{"compound": "interface of Ga0.25In0.75As with In0.125Ga0.875As0.125Sb0.875 grown on InP(001)", "method": "ML-HSE06 with spin–orbit coupling", "estimated band gap of the second layer [eV]": 0.497}
{"compound": "Al0.8125Ga0.1875Sb/AlAs0.625Sb0.375 on InP(001)", "method": "ML-HSE06 with spin–orbit coupling", "estimated band gap of the second layer [eV]": 1.53}
{"compound": "Ge/Al0.25Ga0.75As on Si0.25Ge0.75(001)", "method": "ML-HSE06 with spin–orbit coupling", "estimated band gap of the second layer [eV]": 1.56}
{"compound": "GaAs/In0.6875Al0.1875Ga0.125As0.75Sb0.25 on In0.875Al0.125As(001)", "method": "ML-HSE06 with spin–orbit coupling", "estimated band gap of the second layer [eV]": 0.498}
{"compound": "interface of Hg0.1875Zn0.5Mg0.3125S0.25Te0.75 with AlSb grown on GaSb(110)", "method": "ML-HSE06 with spin–orbit coupling", "estimated band gap of the second layer [eV]": 1.41}
{"compound": "interface of Ga0.6875In0.3125P with GaP0.375As0.625 grown on In0.25Al0.75P(001)", "method": "ML-HSE06 with spin–orbit coupling", "estimated band gap of the second layer [eV]": 1.85}
{"compound": "interface of Al0.625Ga0.375As0.5Sb0.5 with In0.5Al0.1875Ga0.3125As0.5625P0.4375 grown on InP(001)", "method": "ML-HSE06 with spin–orbit coupling", "estimated band gap of the second layer [eV]": 1.23}
{"compound": "In0.125Ga0.875As/ZnSe0.625Te0.375 on GaAs0.875P0.125(001)", "method": "ML-HSE06 with spin–orbit coupling", "estimated band gap of the second layer [eV]": 1.84}
{"compound": "In0.6875Al0.3125As0.75Sb0.25/In0.1875Al0.8125As0.9375Sb0.0625 on InP(001)", "method": "ML-HSE06 with spin–orbit coupling", "estimated band gap of the second layer [eV]": 1.70}
{"compound": "interface of InAs with In0.125Al0.875As0.6875Sb0.3125 grown on In0.25Al0.75As(001)", "method": "ML-HSE06 with spin–orbit coupling", "estimated band gap of the second layer [eV]": 1.50}
{"compound": "interface of Cd0.75Zn0.25Se with In0.3125Ga0.6875As0.3125P0.6875 grown on GaAs(110)", "method": "ML-HSE06 with spin–orbit coupling", "estimated band gap of the second layer [eV]": 1.65}
{"compound": "In0.25Ga0.75As0.3125Sb0.6875/In0.75Al0.25As0.875Sb0.125 on In0.5625Ga0.4375As(001)", "method": "ML-HSE06 with spin–orbit coupling", "estimated band gap of the second layer [eV]": 0.68}
{"compound": "In0.5625Ga0.4375As/Hg0.625Zn0.1875Mg0.1875S on Zn0.4375Mg0.5625S(110)", "method": "ML-HSE06 with spin–orbit coupling", "estimated band gap of the second layer [eV]": 1.44}
{"compound": "interface of In0.75Ga0.25As0.5625P0.4375 with Zn0.3125Cd0.25Mg0.4375Se grown on GaSb(001)", "method": "ML-HSE06 with spin–orbit coupling", "estimated band gap of the second layer [eV]": 2.12}
{"compound": "interface of In0.0625Al0.4375Ga0.5As0.6875Sb0.3125 with In0.1875Al0.75Ga0.0625As0.625Sb0.375 grown on InP(001)", "method": "ML-HSE06 with spin–orbit coupling", "estimated band gap of the second layer [eV]": 1.57}
{"compound": "interface of Al0.75In0.25As with In0.25Al0.75As0.4375Sb0.5625 grown on GaAs0.75Sb0.25(001)", "method": "ML-HSE06 with spin–orbit coupling", "estimated band gap of the second layer [eV]": 1.13}